Estimates for ideal, clean interfaces

InF3(10-14) (R-3c) with a CoPt(001) (P4/mmm) overlayer by estimated r²SCAN+rVV10 (remark: this method failed a lab check: work of separation) -> separation work 1.61 J/m^2
Au(100) (Fm-3m) with a CoGe(001) (C2/m) overlayer by estimated r²SCAN+rVV10 -> separation work 2.65 J/m^2